Machine-learned estimates follow: all values approximate what the named method would give, and none is a calculation or measurement. Some random noise has been added.

For reference, the ML-estimated r2SCAN+rVV10 interfacial work of separation for X2 oxyorthosilicate-type Y2SiO5(001) coated with Ni(001), with P impurities at 6.2e14 cm⁻² at the boundary (remark: this method failed a lab check: a work of adhesion's change between two substrates) is 0.99 J/m2.
The table lists the ML-estimated r2SCAN relaxed separation work (lower of the values for leaving the impurity on the film or on the substrate) for In(101)/VSi-ended A15-type V3Si(001) with B at 11.0 atoms per nm² between film and substrate (remark: not checked against measurements) as 1.2 J/m².
Applied to TaN-ended ε-TaN-type TaN(11-21) coated with Re(0001), with B at 10.5 atoms per nm² at the boundary (remark: not checked against measurements), ML-estimated r2SCAN gives the relaxed work of adhesion as 3.62 J/m2.
Applied to NiAl(110) in contact with Si-ended Ti3SiC2(0001) (312 MAX structure) across an interface containing an amount of S equivalent to 0.44 ML (remark: this method has passed no lab check, and failed one on pairs that react), ML-estimated r2SCAN+rVV10 gives the relaxed separation work (lower of the values for leaving the impurity on the film or on the substrate) as 0.4 J/m2.
For Cr(110) in contact with wurtzite-type ZnO(10-10) across an interface containing a sheet density of 1.2e15 O atoms per cm² (remark: this method failed a lab check: a work of adhesion's change between two substrates), the ML-estimated r2SCAN+rVV10 relaxed film-substrate work of separation is 0.7 J/m².
[ML-estimated r2SCAN] The work of separation after relaxation for CoSi2(111) (fluorite structure) coated with Ag(111), with 10.5 atoms/nm² of C at the boundary (remark: not checked against measurements) is 0.7 J/m2.
Within ML-estimated r2SCAN, the work of separation for Al3Sc(111)/TiSi(001) (FeB structure) with 5.0 atoms of B per square nanometre between film and substrate (remark: not checked against measurements) comes to about 2.57 J/m².
In ML-estimated r2SCAN+rVV10, the relaxed separation energy per unit area associated with the interface between V(110) and NiSi2(110) (fluorite structure) containing 12.2 atoms of F per square nanometre (remark: this method has passed no lab check, and failed one on pairs that react) is 0.2 J/m².
For the relaxed film-substrate work of separation of the interface between Al(001) and molybdenum disilicide-type MoSi2(001) containing 2.2e14 F atoms per square centimetre (remark: this method has passed no lab check, and failed one on pairs that react), ML-estimated r2SCAN+rVV10 yields about 2.1 J/m².
